Throughout this document, values are a machine-learned model's estimates of what the named functional would produce, not calculations or measurements. Some random noise has been added.

The ML-predicted HSE06 functional places the binding energy of the complex (neutral defects, energy cost of separating the pair) for nickel in an interstitial position adjacent to vanadium in an interstitial position in rhombohedral LaAlO3 (R-3c) at 0.9 eV.
ML-predicted HSE06 | a complex of Sb substituting for O and the Cu interstitial in hexagonal lanthanum oxide | E_bind (neutral defects, positive if bound) | 4.1 eV
System: the Pt₃Sn(111)/S-terminated Ti₂SC(0001) (211 MAX type) interface after the addition of 8.7e14 Al atoms per square centimetre (remark: not checked against measurements); functional: ML-predicted r2SCAN; work of separation (relaxed separated slabs minus the joined interface, per unit area, with the impurity on its preferred side): 2.1 J/m^2.
ML-predicted HSE06 | the vanadium interstitial trapped by a vacancy whose nearest neighbours include three N in α-Ge (remark: all defects neutral) | interstitial trapping energy | about 3.8 eV
With exchange and correlation described by ML-predicted r2SCAN, the segregation energy for Sc at an interstitial site at the Ni₃Ge (Cu3Au type)/SiGe(001) interface (remark: an idealized interface) is about -3.53 eV.
Question: For a N-for-Si substitution neighboring a Nb-for-Ge substitution in zinc blende Si$_{0.5}$Ge$_{0.5}$ (F-43m, ordered mixed crystal), what is the binding energy (positive if they attract) (between neutral defects) in ML-predicted HSE06? Answer: 2.12 eV.
As for the molybdenum(110)-on-hafnium oxide (111) (baddeleyite structure) interface carrying an amount of N equivalent to 0.29 ML (remark: this method failed a lab check: a work of adhesion's change between two substrates), the work of separation with ML-predicted r2SCAN+rVV10 comes out at 1.66 J/m^2.
The binding energy (positive if they attract) (between neutral defects) that ML-predicted HSE06 assigns to the As–C complex (As_{C}–Cᵢ) in 3C-silicon carbide (F4̄3m, no. 216) is 1.01 eV.
When the niobium(110)/Ti-terminated Ti₂AlN(0001) (211 MAX type) interface after the addition of 3.9e14 atoms/cm² of C (remark: this method has passed no lab check, and failed one on pairs that react) is treated with ML-predicted r2SCAN+rVV10, the work of separation is about 5.58 J/m^2.
What does ML-predicted r2SCAN+rVV10 give for the relaxed adhesion energy (work per area to split the interface, minimized over which surface keeps the impurity) of the iridium(111)-on-palladium silicide (0001) (Fe2P type) interface carrying 1.3e15 S atoms per square centimetre (remark: this method has passed no lab check, and failed one on pairs that react)? 1.6 J/m^2.
In the case of a pair of adjacent defects in 1L tungsten disulfide comprising one Na atom adsorbed on the sheet and one Br atom in place of a host S atom (remark: all defects neutral), the binding energy from ML-predicted HSE06 is 0.9 eV.
Checked the ML-predicted r2SCAN dopant segregation energy for the IrGe/germanium(110) heterointerface hosting one Pd atom in an interstitial position (remark: an idealized interface) and got about -1.8 eV.
Evaluating the relaxed separation energy per unit area for cobalt monosilicide (001) (FeSi type) coated with hafnium(0001), with 6.3e14 atoms/cm² of F at the boundary (remark: this method has passed no lab check, and failed one on pairs that react) with ML-predicted r2SCAN+rVV10 gives 2.3 J/m^2.
Method: ML-predicted HSE06; property: association energy for neutral defects (positive means attraction); structure: Si on O's site next to interstitial Hf in wurtzite ZnO (P63mc); value: about 3.0 eV.
